Estimates, from a fitted model

For each compound: ML-estimated enthalpy of formation from the elements [eV atom⁻¹]; ML-estimated melting point [kelvins]; ML-estimated isotropic shear modulus [GPa]; ML-estimated θ_D [K]; ML-estimated total thermal conductivity [W/mK]
N5RbSn3Zn = -0.14, 1442, 59, 380, 7.2
Cl2H (I4/mcm) = -0.29, 173, 3.53, 160, 1.64
O11Sb2Se2 = -1.1, 983, 32.7, 350, 7.6
KMg13 = 0.01, 820, 18.9, 380, 47.2
ClK2Si3 = -0.65, 899, 13.9, 290, 1.69
Br6KRb2Yb = -2.1, 973, 7.5, 140, 0.79
EuMg1.54Pd0.46 (Pnma) = -0.41, 963, 17.5, 210, 15.4
F6NdRb3 = -3.5, 1257, 13.5, 220, 1.21